Surrogate-model predictions for known or invented materials (not simulated directly):

When the neutral point defect V_Hg in Hg2SnGeAs4 (I-4) (Hg-rich) is calculated with ML-r²SCAN+rVV10, the change of net moment is 0.0 μB.
We ran ML-r2SCAN on the neutral point defect V_Zn in Ag2ZnSiO4 (Pc) (Zn-rich) and found that its change of net moment is 1.0 μB.
We ran ML-r2SCAN on a neutral Al vacancy in ScAlAs (P-62m) (Al-rich) and found that its change of net moment is 0.0 μB.
We ran ML-r2SCAN on a neutral Si vacancy in Ga6Si4O17 (P2/c) (Si-rich) and found that its change of net moment is 0.1 μB.
When the neutral point defect V_Sb in SrCu2Sb2 (I4/mmm) (Sb-rich) is calculated with ML-r2SCAN, the change of net moment is 0.0 μB.
When the neutral point defect V_Pd in HfPd3 (Pm-3m) (Pd-rich) is calculated with ML-r2SCAN, the change of net moment is 0.0 μB.
We ran ML-r2SCAN on a neutral In vacancy in LiCd2InSe4 (Pmn21) (In-rich) and found that its change of net moment is 1.0 μB.
We ran ML-r²SCAN+rVV10 on the neutral point defect V_Se in Bi4Se9 (Pca2_1) (Se-rich) and found that its change of net moment is 0.0 μB.
When the neutral point defect V_Pt in L12 Pt3Al (Pt-rich) is calculated with ML-r2SCAN, the change of net moment is 0.0 μB.
When the neutral point defect V_Hg in NiHgTe2 (R3m) (Hg-rich) is calculated with ML-r2SCAN, the change of net moment is 0.0 μB.
When the neutral point defect V_O in Ba4Ta2O9 (P-3c1) (O-rich) is calculated with ML-r2SCAN, the change of net moment is 0.0 μB.
When the neutral point defect V_B in CaB2 (I4/mmm) (B-rich) is calculated with ML-r2SCAN, the change of net moment is 0.0 μB.
When the neutral point defect V_Se in SiAs2Se5 (P2_1/c) (Se-rich) is calculated with ML-r2SCAN, the change of net moment is 0.0 μB.
We ran ML-r2SCAN on a neutral Gd vacancy in Gd3Ga5O12 (Ia-3d) (Gd-rich) and found that its change of net moment is 4.4 μB.
We ran ML-r2SCAN on the neutral point defect V_O in BaAlO(BO3) (P-6) (O-rich) and found that its change of net moment is 0.0 μB.
We ran ML-r2SCAN on the neutral point defect V_Be in Zn3BeS4 (I-42m) (Be-rich) and found that its change of net moment is 0.0 μB.